A fitted model's guesses for possibly hypothetical materials (not first-principles results):

When KLiMn2Rh2O8 (No. 91) is calculated with ML-r2SCAN+U, the elastic tensor component C33 is 179 GPa.
We ran ML-r2SCAN meta-GGA on TiPt2Au (Ama2) and found that its elastic tensor component C33 is 326 GPa.
We ran ML-r2SCAN meta-GGA on BiGaWO6 (No. 163) and found that its elastic tensor component C33 is 172 GPa.
We ran ML-r2SCAN meta-GGA on SeSb5 (No. 11) and found that its elastic tensor component C33 is 50 GPa.
When Sr4P3Sn (Pmm2) is calculated with ML-r2SCAN meta-GGA, the elastic tensor component C33 is 71 GPa.
We ran ML-r2SCAN meta-GGA on Fe3RhAlGe3 (No. 63) and found that its elastic tensor component C33 is 258 GPa.
When Ho2Ni12Ge7 (No. 174) is calculated with ML-r2SCAN meta-GGA, the elastic tensor component C33 is 228 GPa.
We ran ML-r2SCAN meta-GGA on CaTiWO6 (No. 163) and found that its elastic tensor component C33 is 115 GPa.
We ran ML-r2SCAN meta-GGA on Pr2Ir3Ge5 (Ibam) and found that its elastic tensor component C33 is 225 GPa.
When BaRaZn2Ge2O8 (No. 4) is calculated with ML-r2SCAN meta-GGA, the elastic tensor component C33 is 125 GPa.
We ran ML-r2SCAN+U on Ni3Sc2O6 (C2/m) and found that its elastic tensor component C33 is 292 GPa.
We ran ML-r2SCAN meta-GGA on Mg6In4Ga12Fe (No. 189) and found that its elastic tensor component C33 is 85 GPa.
When Sr4Zn4Te (No. 139) is calculated with ML-r2SCAN meta-GGA, the elastic tensor component C33 is 53 GPa.
When CaMg2Ga2N4 (No. 8) is calculated with ML-r2SCAN meta-GGA, the elastic tensor component C33 is 218 GPa.
We ran ML-r2SCAN meta-GGA on MnCr2Sn3Te7Rh2 (No. 26) and found that its elastic tensor component C33 is 105 GPa.
When YNb2Ni2Pd17 (P4/mmm) is calculated with ML-r2SCAN meta-GGA, the elastic tensor component C33 is 243 GPa.
We ran ML-r2SCAN meta-GGA on NdCo2Ge2 (No. 129) and found that its elastic tensor component C33 is 172 GPa.
When MgSn (No. 141) is calculated with ML-r2SCAN meta-GGA, the elastic tensor component C33 is 75 GPa.
When Zr3RhIr2Hg3 (No. 115) is calculated with ML-r2SCAN meta-GGA, the elastic tensor component C33 is 199 GPa.
We ran ML-r2SCAN meta-GGA on BaCoSn3 (No. 107) and found that its elastic tensor component C33 is 102 GPa.
We ran ML-r2SCAN meta-GGA on La6GeS4 (No. 63) and found that its elastic tensor component C33 is 114 GPa.
When Eu4Ni3Rh (No. 47) is calculated with ML-r2SCAN meta-GGA, the elastic tensor component C33 is 81 GPa.
We ran ML-r2SCAN meta-GGA on In2TiMn3 (No. 194) and found that its elastic tensor component C33 is 141 GPa.
We ran ML-r2SCAN meta-GGA on HfZrP (No. 62) and found that its elastic tensor component C33 is 253 GPa.
When AuSbF2 (C2/m) is calculated with ML-r2SCAN+rVV10, the elastic tensor component C33 is 50 GPa.
When SrCa3Ga3Ge (No. 143) is calculated with ML-r2SCAN meta-GGA, the elastic tensor component C33 is 73 GPa.
We ran ML-r2SCAN+rVV10 on NaIn5Se8 (No. 5) and found that its elastic tensor component C33 is 45 GPa.
When Li6Ho3P12H3Os2O44 (No. 109) is calculated with ML-r2SCAN meta-GGA, the elastic tensor component C33 is 128 GPa.
When Tl2Se3 (C2/c) is calculated with ML-r2SCAN+rVV10, the elastic tensor component C33 is 44 GPa.
When Ta5InSnIr5Au2 (No. 131) is calculated with ML-r2SCAN meta-GGA, the elastic tensor component C33 is 322 GPa.
When Mg6AlSn (P4/mmm) is calculated with ML-r2SCAN meta-GGA, the elastic tensor component C33 is 84 GPa.
We ran ML-r2SCAN meta-GGA on Bi4Sb3Os3Se6I3 (No. 3) and found that its elastic tensor component C33 is 71 GPa.